Output of a DFT surrogate for possibly hypothetical materials:

an ML model of the study of adsorption in HSE06 (starting from r2SCAN+rVV10's structures) predicts that a (11-20)-oriented Al2Sn3GeSe7 surface (space group R3m) has an adsorption energy of O by HSE06 of 0.36 eV.

ML-RPBE gives a (0 0 1)-oriented CuRh surface (space group Pmma) an adsorption energy of O by RPBE of 0.65 eV.

ML-r²SCAN predicts that a (0 0 1)-oriented Ta12O29 surface (space group C2/m) has an adsorption energy of OH by r2SCAN of -1.35 eV.

an ML model of the study of adsorption in HSE06+D4 (starting from r2SCAN's structures) predicts that a (0 1 0)-oriented CoNi2 surface (space group Immm) has an adsorption energy of O by HSE06+D4 of 0.06 eV.

ML-RPBE gives the (14-50) surface of Sn3Rh4 (space group R-3) an adsorption energy of O by RPBE of 0.96 eV.

ML-RPBE predicts that a (0 0 1)-oriented Fe9CoGePt surface (space group P4/nmm) has an adsorption energy of H by RPBE of -0.27 eV.

an ML model of the study of adsorption in HSE06 (starting from r2SCAN's structures) predicts that a (1 1 0)-oriented Ir7Ni17Bi8 surface (space group Fm-3m) has an adsorption energy of O by HSE06 of 0.26 eV.

ML-RPBE gives the (001) surface of Ta3VW4 (space group P4/mmm) an adsorption energy of S by RPBE of -3.22 eV.

an ML model of the study of adsorption in HSE06 (starting from r2SCAN's structures) predicts that a (1 0 0)-oriented Hf3Nb4AgO14 surface (space group Im-3m) has an adsorption energy of CO by HSE06 of -1.17 eV.

ML-RPBE gives a (1 3 0)-oriented Hf4GaC2 surface (space group Cmcm) an adsorption energy of H by RPBE of -1.20 eV.

an ML model of the study of adsorption in HSE06 (starting from r2SCAN's structures) predicts that a (3 1 0)-oriented Ti4BN3 surface (space group Pm-3m) has an adsorption energy of H by HSE06 of -0.50 eV.

ML-BEEF-vdW, on RPBE's structures gives a (1 1 1)-oriented Cr23C6-type Co23B6 surface an adsorption energy of O by BEEF-vdW of -0.52 eV.

ML-RPBE predicts that a (11-21)-oriented Fe3ZnSn2 surface (space group P6/mmm) has an adsorption energy of H by RPBE of -0.59 eV.

ML-RPBE gives a (1 0 3)-oriented NbCu2Ge2 surface (space group I4/mmm) an adsorption energy of S by RPBE of -1.17 eV.

ML-r²SCAN predicts that a (1 1 1)-oriented Sn3Sb13 surface (space group Pm-3m) has an adsorption energy of H by r2SCAN of 0.14 eV.

an ML model of the study of adsorption in HSE06+D4 (starting from r2SCAN's structures) gives a (2 0 -1)-oriented Mg2Ru5GeB2 surface (space group C2/m) an adsorption energy of Cl by HSE06+D4 of -1.98 eV.